Estimates, from a fitted model

Columns: ML-estimated static permittivity; ML-estimated electronic permittivity
Er6Si3SeO18 11.5, 3.35
K₂As₃Au₂Cl₁₇ 6.1, 3.50
CoSrO₂ 12.3, 4.03
SrLu5P3O16 11.2, 3.25
Al3InSb4 12.9, 10.9
Ta₂MgGeO₈ 19.1, 4.28
Ba₄MnO₆ 18.4, 4.42
Cu₂Mg(AsO₄)₂ 7.9, 3.31
CsAs2H5O6 (C2/c) 5.9, 2.61
Fe₂S₂O 13.1, 8.4
Hf0.9Zr0.1SiO4 10.8, 3.64
Fe0.2Ni1.8O3 13.7, 8.2
NNa3O3Se 6.6, 2.50
Sc2CuO4 15.0, 5.1
SrMnTeO₆ 10.8, 3.88
Sr5Ta3.6Nb0.4O15 34.2, 4.13
Ba₀.₀₄Sr₂.₉₆TaAs₃O (Pnma, No. 62) 13.9, 7.2
LaTbTe₃S₃B₂ 14.5, 7.2
CaBi₂NiO₅ (Immm, No. 71) 26.6, 5.2
Ta₂GeO₅ 41.7, 6.2
GdFe₃Pb₂O₈ 43.5, 6.2
Rb₅Tc₃O₁₃ 6.4, 2.95
Al₀.₉C₀.₁O 6.4, 2.85
Y₂Te₃WO₁₂ 21.0, 4.59